Rough figures, taken from calculations and perturbed at random

## zinc-blende GaP, interstitial N atom in the 0 charge state, unpaired electrons: 1
approximate HSE06 results
energy barrier for diffusion (excluding formation) (in all three dimensions): 1.57 eV

## rhombohedral LaAlO3 in R-3c, nearest-neighbour pair of an extra H atom between lattice sites and Si occupying one Al site
approximate HSE06 results
remark: Si_Al–H_i(+2) is lower with its parts further apart
stabilization energy of the pair in Si_Al(+1) + H_i(+1) → Si_Al–H_i(+2): -0.21 eV

## 2H-MoS2 in P63/mmc, nearest-neighbor pair of F replacing a S atom and F on the S site
approximate HSE06 results
remark: F_S–F_S(+2) has its parts in two layers
binding energy (positive if they attract) (F_S(+1) + F_S(+1) → F_S–F_S(+2)): -0.39 eV

## monoclinic ZrO2, C on O's site next to a vacancy of O
approximate HSE06 results
fixed-charge binding energy for C_O(-2) + v_O(+2) → C_O–v_O(0): 1.16 eV

## β-Ga2O3, one Mg atom in place of a host Ga atom adjacent to the Al-on-Ga substitution
approximate HSE06 results
pair binding energy for a Fermi level at mid-gap: 0.42 eV

## rutile TiO2, -5 state of the Sc_Ti–V_Ti complex
approximate HSE06 results
remark: The guest and the vacancy have formal charges of one sign, so they may repel, and be kept together only by the definition
hopping barrier for long-range diffusion (in all three dimensions): 1.62 eV

## HfZrO4 in Pc, Mg on the Hf site, an ordered alloy
approximate HSE06 results
remark: the host may rearrange around Mg_Hf(+1); a lower state of Mg_Hf(+1) may be missing; the host may rearrange around Mg_Hf(0)
+1/0 level, VBM-referenced: 1.4 eV

## hafnon, HfSiO4, N on O's site next to a vacancy of O
approximate HSE06 results
ε(+1/-1) above the valence band maximum: 3.94 eV

## α-quartz SiO2, C at a site normally held by Si in the first coordination shell of Hf substituting for Si
approximate HSE06 results
remark: C_Si–Hf_Si can rearrange into a lower defect
binding energy of the 0 complex: 0.85 eV

## m-HfO2, Sc_Hf-Zr_Hf pair
approximate HSE06 results
transition level above valence band (0/-1): 1.29 eV

## wurtzite zinc oxide, interstitial vanadium diffusion, 2+ charge state, unpaired electrons: 3
approximate DFT-r2SCAN results
remark: In r2SCAN a form with the displaced host atom further from the guest, or the host further rearranged, lies up to 0.2 eV below the lowest compact form; At the lowest form or the saddle a carrier is only weakly bound, and spreads over much of the supercell
migration energy in the (0 0 1) plane: 1.34 eV

## 4H-SiC, Cl at a C site next to a F interstitial
approximate HSE06 results
transition level above valence band (0/-1): 2.55 eV

## bixbyite In2O3 in Ia-3, complex of Al occupying one In site and the Al-on-In substitution at nearest-neighbour separation
approximate HSE06 results
location of ε(+1/0) above the valence band edge: 0.72 eV

## diamond-cubic Ge, Si_Ge substitutional defect in the first coordination shell of a single H interstitial
approximate HSE06 results
binding energy of the complex formed via Si_Ge(0) + H_i(-1) → Si_Ge–H_i(-1): 0.44 eV

## wurtzite GaN, complex of As at a N site and O substituting for N
approximate HSE06 results
equilibrium binding energy at mid-gap: 0.5 eV

## wurtzite AlN, substitutional O on the N sublattice diffusing with a N vacancy with charge +2
approximate HSE06 results
remark: The guest and the vacancy have formal charges of one sign, so they may repel, and be kept together only by the definition
migration barrier (within the (0 0 1) plane): 4.54 eV

## bulk hexagonal BN, C on B's site next to O on N's site
approximate HSE06 results
binding energy (positive if they attract) (Fermi level at the conduction band's bottom): 2.19 eV

## rock-salt MgO, B substituting for Mg in the first coordination shell of a vacant Mg site
approximate HSE06 results
transition level above valence band (+1/0): 0.36 eV

## Si-I, Sn on Si's site next to interstitial Cl
approximate HSE06 results
remark: at or just beyond a band edge in HSE06
ε(0/-1) above the valence band maximum: 1.24 eV

## Au in Fm-3m, Al_Au with a neighbouring V_Au, fcc
approximate r2SCAN results
migration enthalpy (in all three dimensions): 0.86 eV

## zinc-blende BAs, interstitial H atom in the +1 charge state
approximate HSE06 results
long-range migration barrier (in all three dimensions): 0.7 eV

## beta-Si3N4, single Mg atom replacing Si directly beside substitutional Ti on the Si site
approximate HSE06 results
remark: the host may rearrange around Mg_Si–Ti_Si(+1)
distance of the +1/0 level below the conduction band: 5.52 eV

## cubic Sc2O3 in Ia-3, Si_Sc-V_O complex
approximate HSE06 results
transition level for -1/-3 relative to the VBM: 5.08 eV

## diamond (C), Sn_C substitutional defect with a single Ge atom replacing C as its nearest neighbour
approximate HSE06 results
remark: Ge_C–Sn_C(+2) may not be converged; Ge_C–Sn_C(+1) may not be converged
+2/+1 thermodynamic level (from VBM): 0.76 eV